These calculated values have been blurred a little, so none is exact

Calculations on Pd_{i} migration in ZrSiO4 (I4_1/amd) (zircon-type, neutral) with approximate HSE06 yield a ΔEm ([0 0 1] direction) of 0.11 eV.
With approximate HSE06, we obtain for a Be–Be defect pair (Be_{Al}–Be_{Al}) in wurtzite AlN (P6_3mc) a (−2/−1) thermodynamic transition level above the valence band edge of 1.75 eV.
With approximate HSE06, we obtain for a N–vacancy defect pair (N_{S}–V_{W}) in tungstenite (WS2) (P6_3/mmc) a binding energy of the complex (EF at the VBM, positive = bound) of -0.07 eV.
Calculations on an O–vacancy defect pair (O_{P}–V_{P}) in ZB InP with approximate HSE06 (remark: the host may rearrange around O_P–v_P(0)) yield a binding energy of the complex (neutral defects, positive = bound) of 1.38 eV.
With approximate HSE06, we obtain for Al on Si's site next to Ge on Si's site in β-Si3N4 (P63/m) a binding energy of the complex (Al_{Si}′ + Ge_{Si}× ⇌ (Al_{Si}–Ge_{Si})′, positive = bound) of -0.06 eV.
With approximate HSE06, we obtain for an Au–Se defect pair (Au_{Si}–Se_{Si}) in c-Si a (0/+1) thermodynamic transition level above the valence band edge of 0.36 eV.
Calculations on a F–La defect pair (F_{O}–La_{Al}) in sapphire (Al2O3) with approximate HSE06 yield a (+1/+2) thermodynamic transition level above the valence band edge of 0.53 eV.
Calculations on a Sn–vacancy defect pair (Sn_{In}–V_{O}) in bixbyite In2O3 with approximate HSE06 yield a binding energy of the complex (Sn_{In}• + V_{O}•• ⇌ (Sn_{In}–V_{O})•••, positive = bound) of -0.99 eV.
Calculations on a C–Na defect pair (C_{O}–Na_{i}) in α-quartz SiO2 with approximate HSE06 (remark: C_O–Na_i(+3) may not be converged; the host may rearrange around C_O–Na_i(+3)) yield a binding energy of the complex (C_{O}•• + Na_{i}• ⇌ (C_{O}–Na_{i})•••, positive = bound) of -1.23 eV.
With approximate HSE06, we obtain for a N–H defect pair (N_{O}–H_{i}) in hafnon (HfSiO4) (remark: N_O–H_i(+6) may not be converged; the host may rearrange around N_O–H_i(+6)) a (+2/+6) thermodynamic transition level below the conduction band edge of 6.88 eV.
With approximate HSE06, we obtain for S migration by the interstitial mechanism in HfZrO4 (Pc) (ordered ferroelectric, charge -2) (remark: In r2SCAN a form with the displaced host atom further from the guest, or the host further rearranged, lies up to 0.2 eV below the lowest compact form) a migration barrier in the (0 1 0) plane of 1.55 eV.
Calculations on a N–N defect pair (N_{O}–N_{O}) in Cu2O (Pn-3m) with approximate HSE06 yield a (−2/−1) thermodynamic transition level above the valence band edge of 1.23 eV.
With approximate HSE06, we obtain for a Mg–Na defect pair (Mg_{Ti}–Na_{Sr}) in tetragonal TiSrO3 (I4/mcm) (remark: sensitive to the host's soft mode; the perfect host can distort, which the reference lacks) a binding energy of the complex (Mg_{Ti}′′ + Na_{Sr}′ ⇌ (Mg_{Ti}–Na_{Sr})′′′, positive = bound) of 0.11 eV.
With approximate HSE06, we obtain for a Ga–N defect pair (Ga_{Ge}–N_{O}) in tetragonal GeO2 (remark: Ga_Ge–N_O(+4) may not be converged; the host may rearrange around N_O(+4)) a binding energy of the complex (Ga_{Ge}× + N_{O}•••• ⇌ (Ga_{Ge}–N_{O})••••, positive = bound) of 3.42 eV.
Calculations on a Si–Si defect pair (Si_{Hf}–Si_{Hf}) in ferroelectric orthorhombic HfO2 with approximate HSE06 yield a (0/+1) thermodynamic transition level below the conduction band edge of 5.12 eV.
With approximate HSE06, we obtain for a H–H defect pair (H_{i}–H_{i}) in zinc-blende GaSb (F-43m) (remark: the host may rearrange around H_i(-1)) a binding energy of the complex (H_{i}′ + H_{i}• ⇌ (H_{i}–H_{i})×, positive = bound) of 2.16 eV.